Estimates only: a machine-learned model predicted what each named method would give, and no value below is a calculation or measurement. Some random noise has been added.

The ML-r2SCAN number for the segregation energy (final minus initial energy as the dopant leaves the semiconductor interior for the best interface site) of S on the Ge sublattice at the boundary between Ge(110) and a film of TaC (rock salt) (remark: an idealized interface) is -2.95 eV.
The table lists the ML-r2SCAN dopant segregation energy for Sn at a site normally held by Si at the boundary between Si(110) and a film of NbH2 (remark: an idealized interface) as -0.40 eV.
ML-r2SCAN puts the bulk-to-interface transfer energy (dopant energy at the best interface site minus that in the semiconductor) for Ni at an interstitial site in the interfacial region of amorphous Y0.6B0.4O1.5/Si(001) (remark: an idealized interface; a learned potential made the glass) at -0.24 eV.
What does ML-r2SCAN give for the interfacial segregation energy (energy at the preferred interface site, taking the semiconductor interior as zero) of the As-on-Si substitution at an interface site in the YGe/Si(110) stack (remark: an idealized interface)? -0.9 eV.
What does ML-r2SCAN give for the interfacial dopant segregation energy of a single S atom replacing Si at the boundary between Si(111) and a film of Mo3Si (remark: an idealized interface)? about -2.6 eV.
